MgGe64 (P-43m) was studied in ML-DFT (r2SCAN), where its plasma energy ħω_p (r2SCAN) equals 1.38 eV.
Within ML-DFT (r2SCAN), the Ca-Ga-Al compound Ca<sub>3</sub>Ga<sub>2</sub>Al<sub>3</sub> (P6<sub>3</sub>/mmc, #194) is found to have a ħω_p of 3.11 eV.
Within ML-r²SCAN+rVV10, Nb3Mo3AlSn (R3) is found to have a ħω_p of 2.12 eV.
Sr<sub>4</sub>Ca<sub>6</sub>Si<sub>10</sub>Pd<sub>3</sub>Pt<sub>2</sub> (P1, #1) was studied in ML-DFT (r2SCAN), where its ħω_p equals 2.32 eV.
Within ML-DFT (r2SCAN), V3MoIr2Pt7 (P-3m1) is found to have a ħω_p of 3.81 eV.
Pd<sub>8</sub>Ge<sub>2</sub>As (C2/m, #12) was studied in ML-DFT (r2SCAN), where its ħω_p equals 4.43 eV.
Within ML-DFT (r2SCAN), HfAg2Ga5 (C222) is found to have a ħω_p of 4.95 eV.
the Mg-Ta-Pt-Sn compound Mg<sub>2</sub>TaPt<sub>3</sub>Sn<sub>4</sub> (P-4m2, #115) was studied in ML-DFT (r2SCAN), where its ħω_p equals 3.35 eV.
Within ML-DFT (r2SCAN), HfW<sub>7</sub>N<sub>12</sub> (hafnium tungsten nitride) (P-31m, #162) is found to have a ħω_p of 1.80 eV.
the Nb-Mo compound Nb<sub>3</sub>Mo<sub>13</sub> (Pm-3m, #221) was studied in ML-r²SCAN, from the Fermi surface, where its average plasma frequency equals 7.11 eV.
Within ML-DFT (r2SCAN), Hf<sub>2</sub>Se<sub>3</sub> (hafnium selenide) (C2/m, #12) is found to have a ħω_p of 3.63 eV.
the Ti-V-Fe compound TiV<sub>3</sub>Fe<sub>4</sub> (Im-3m, #229) was studied in ML-DFT (r2SCAN), where its ħω_p equals 4.75 eV.
CaYPtSi<sub>3</sub> (calcium yttrium platinum silicide) (Imm2, #44) was studied in ML-DFT (r2SCAN), where its ħω_p equals 3.46 eV.
Within ML-DFT (r2SCAN), Ir2Pd4Au9S3 (P4/mmm) is found to have a ħω_p of 3.60 eV.
Within ML-DFT (r2SCAN), La6AuZn2 (C2/c) is found to have a ħω_p of 1.89 eV.
TbCuSi (P4/nmm) was studied in ML-DFT (r2SCAN), where its ħω_p equals 3.06 eV.
Within ML-r²SCAN+rVV10, In<sub>3</sub>Te<sub>10</sub>Rh<sub>4</sub>Au<sub>8</sub>S<sub>5</sub> (R3m, #160) is found to have a ħω_p of 1.43 eV.
the Eu-V-Al compound EuV<sub>2</sub>Al<sub>20</sub> (Fd-3m, #227) was studied in ML-DFT (r2SCAN), where its ħω_p equals 2.55 eV.
Within ML-DFT (r2SCAN), the La-Mg-Al compound La<sub>4</sub>MgAl<sub>2</sub> (Pbcm, #57) is found to have a ħω_p of 1.68 eV.
Within ML-DFT (r2SCAN), the Li-Sc-Pt compound LiSc<sub>4</sub>Pt<sub>3</sub> (R3c, #161) is found to have a ħω_p of 2.30 eV.
Within ML-DFT (r2SCAN), CZn<sub>3</sub> (P6<sub>3</sub>/mmc, #194) is found to have a ħω_p of 5.59 eV.
Within ML-DFT (r2SCAN), KAu2Cd4 (I4/mmm) is found to have a ħω_p of 5.38 eV.
Ir2Sn (Pnma) was studied in ML-r²SCAN, from the Fermi surface, where its average plasma frequency equals 3.00 eV.
Within ML-r²SCAN+U, Mn<sub>2</sub>IrO<sub>6</sub> (manganese iridium oxide) (P-42<sub>1</sub>m, #113) is found to have a ħω_p of 1.00 eV.